Machine-learning estimates, not calculations

Formula, Functional, Remark, Work of separation [J/m²]
silver(001)/molybdenum diboride (011̄2) interface, estimated r2SCAN+rVV10, "this method has passed no lab check, and failed one on pairs that react", 2.45
trigonal discandium carbide (0001) deposited on rhombohedral sodium yttrium sulfide (0001), estimated r2SCAN+rVV10, this method failed a lab check: work of separation, 0.33
Pnma PtSi(100) on P6/mmm Li3N(10-10), estimated r2SCAN+rVV10, this method failed a lab check: work of separation, 2.49
bcc molybdenum(110) deposited on monoclinic tantalum diantimonide (001), estimated r2SCAN+rVV10, -, 4.26
hexagonal manganese arsenide (101̄1) deposited on WC-type zirconium monotelluride (112̄0), estimated r2SCAN+rVV10, -, 1.93
Pm-3m PdCu3(100) on P63mc MoN(10-10), estimated r2SCAN+rVV10, -, 3.13
α-Po(100) deposited on ferroelectric orthorhombic hafnium oxide (100), estimated r2SCAN+rVV10, this method failed a lab check: work of separation, 0.55
Fd-3m LaRu2(100) on F-43m CuI(100), estimated r2SCAN+rVV10, this method failed a lab check: work of separation, 1.71
hexagonal niobium diselenide (0001) deposited on rhombohedral diyttrium carbide (101̄4), estimated r2SCAN+rVV10, -, 1.98
CsCl-type thorium monotelluride (100) deposited on tetragonal tin dioxide (100), estimated r2SCAN+rVV10, this method failed a lab check: work of separation, 5.71
tetragonal AlInAs₂(100) [zincblende (110)] deposited on skutterudite iridium triarsenide (110), estimated r2SCAN+rVV10, -, 1.75
P-3m1 MgCl2(0001) on P3121 GaPO4(0001), estimated r2SCAN+rVV10, -, 0.18
cubic scandium trialuminide (111) deposited on MAX-phase Ti₂AlN(0001), estimated r2SCAN+rVV10, -, 4.26
thallium(0001)/Zr-terminated calcium zirconate (010) interface, estimated r2SCAN+rVV10, this method failed a lab check: a work of adhesion's change between two substrates, 0.6
cubic TiRu(111) deposited on trigonal Ti₆O(0001), estimated r2SCAN+rVV10, -, 5.05
rhombohedral nickel subsulfide (011̄2) deposited on cubic scandium monoselenide (100), estimated r2SCAN+rVV10, -, 1.82
hexagonal copper(II) sulfide (0001) deposited on delafossite PtCoO₂(0001), estimated r2SCAN+rVV10, -, 3.37
fcc platinum(111) deposited on cubic strontium chloride (111), estimated r2SCAN+rVV10, this method failed a lab check: work of separation, 0.81
D03 triiron aluminide (110) deposited on cubic LaPd₃(110), estimated r2SCAN+rVV10, -, 3.6
platinum(111)/calcium stannate (001) interface, estimated r2SCAN+rVV10, this method failed a lab check: a work of adhesion's change between two substrates, 1.64
NaTl-type LiGa(100) deposited on cubic ruthenium monosilicide (100), estimated r2SCAN+rVV10, this method failed a lab check: work of separation, 2.4
I-4 Ni3P(110) on Fm-3m Al(110), estimated r2SCAN+rVV10, -, 2.6
rhombohedral B₁₃C₂(011̄2) deposited on cubic scandium trialuminide (111), estimated r2SCAN+rVV10, -, 3.66
fcc aluminum(100) deposited on hexagonal beryllium(0001), estimated r2SCAN+rVV10, -, 2.25
rhombohedral molybdenum diboride (011̄2) deposited on fcc palladium(100), estimated r2SCAN+rVV10, -, 4.18
orthorhombic V₆Si₅(110) deposited on trigonal CaMg₂Bi₂(101̄1), estimated r2SCAN+rVV10, this method failed a lab check: work of separation, 1.36
P41212 TeO2(110) on Ama2 Sr2GeSe4(100), estimated r2SCAN+rVV10, -, 1.06
cubic sodium bromide (100) deposited on cubic platinum diphosphide (100), estimated r2SCAN+rVV10, -, 0.37
L12 ScRh₃(100) deposited on D03 LaMg₃(110), estimated r2SCAN+rVV10, -, 3.9
I4/mcm Ni2B(110) on Imm2 Cu2GeTe3(010), estimated r2SCAN+rVV10, -, 2.11
tetragonal ditungsten boride (101) deposited on CrB-type tantalum monoboride (111), estimated r2SCAN+rVV10, -, 7.78
tetragonal copper dialuminide (110) deposited on spinel zinc chromite (100), estimated r2SCAN+rVV10, this method failed a lab check: work of separation, 2.68